About these data: all values are estimated by a machine-learned model of the named method and are neither calculated nor measured. Some random noise has been added.

The binding energy of the complex (isolated defects minus complex) for neutral pair from neutral constituents that ML-estimated hybrid DFT (HSE06) assigns to Cl on Si's site next to interstitial Co in diamond cubic Si (Fd-3m) is about 1.73 eV.
If you need the binding energy (energy released when two neutral defects form a neutral pair) for Bi on the Se sublattice and Sc on the W sublattice on neighbouring sites in 1L-WSe2, ML-estimated hybrid DFT (HSE06) gives about 0.6 eV.
For a system consisting of baryte-type BaSO4(100) covered first with 0.54 ML of H and then with Ru(0001) (remark: this method failed a lab check: a work of adhesion's change between two substrates), the ML-estimated r²SCAN+rVV10 film-substrate work of separation (including relaxation, with the impurity remaining on the surface where it is more stable) is 0.5 J m-2.
The ML-estimated hybrid DFT (HSE06) value of the binding energy of the complex for neutral defects (positive means attraction) for Ba substituting for Si complexed with Nb substituting for Ge in zinc blende Si0.5Ge0.5 (long-range-ordered alloy) is 3.2 eV.
ML-estimated hybrid DFT (HSE06) predicts the binding energy (positive if they attract) (between neutral defects) for a Br–As defect pair (Br_O–As_O) in θ-aluminum(III) oxide to be about 2.3 eV.
The ML-estimated DFT (r2SCAN) interfacial dopant segregation energy for one Ta atom in an interstitial position at the interface that Ge(111) forms with PdGe (MnP type) (remark: an idealized interface) is -2.48 eV.
With ML-estimated hybrid DFT (HSE06), the interstitial-to-cluster binding energy for one Ag atom in an interstitial position held at a vacancy with two Bi on neighbouring lattice sites in Ge (germanium) (remark: all defects neutral) is about 2.6 eV.
For the a-In0.9P0.1O1.6/Si(001) heterointerface hosting the Hf_i defect (remark: an idealized interface; a learned potential made the glass), the best-site segregation energy (interface minus semiconductor interior) at the ML-estimated DFT (r2SCAN) level of theory is about -6.9 eV.
Based on ML-estimated DFT (r2SCAN), the bulk-to-interface transfer energy (dopant energy at the best interface site minus that in the semiconductor) for Sn substituting for Si at the boundary between Si(001) and a film of PtGe2 (CaCl2 type) (remark: an idealized interface) is estimated at about -0.6 eV.
The ML-estimated DFT (r2SCAN) result for the interfacial dopant segregation energy of Au at an interstitial site where Pd3Pb meets SiGe(001) (remark: an idealized interface) is -2.58 eV.
The ML-estimated DFT (r2SCAN) prediction for the relaxed work of adhesion of Al(001) on TiSi2(111) (C54 type) with O at 1.12 monolayer coverage where the two meet (remark: not checked against measurements) is 0.0 J m-2.
Note on Cu(111) on Fe2P-type Pd2Si(10-11) with Al at a dose of 9.4e14 cm^-2 where the two meet (remark: this method has passed no lab check, and failed one on pairs that react): separation energy per unit area (after relaxation, impurity kept on the side that minimizes the energy) with ML-estimated r²SCAN+rVV10 is 3.0 J m-2.
For a system consisting of the complex formed by W substituting for B and Pd in an interstitial position in h-BN, the ML-estimated hybrid DFT (HSE06) binding energy (positive if they attract) (between neutral defects) is 1.76 eV.
With the ML-estimated r²SCAN+rVV10 functional, the relaxed work of separation for zircon-type ZrSiO4(100) coated with Sn(100), with O impurities at 5.1e14 cm⁻² at the boundary (remark: this method failed a lab check: a work of adhesion's change between two substrates) works out to 1.41 J m-2.
We report the ML-estimated DFT (r2SCAN) segregation energy per dopant atom for substitutional Al on the Si site sitting between the Hf4CuSi4 film and the Si(001) surface (remark: an idealized interface) as about -1.0 eV.
For a system consisting of Nb substituting for Ge complexed with N in an interstitial position in zinc-blende Si0.5Ge0.5 (alloy in an ordered configuration), the ML-estimated hybrid DFT (HSE06) binding energy E_b for neutral defects (energy released on pairing) is 3.4 eV.
Note that the ML-estimated hybrid DFT (HSE06) capture energy (drop in energy on adding one neutral interstitial to the neutral cluster) for an interstitial W atom bound to a complex of one vacancy and four Mg on adjoining lattice sites in diamond cubic silicon (Fd$\bar{3}$m) is 2.53 eV.
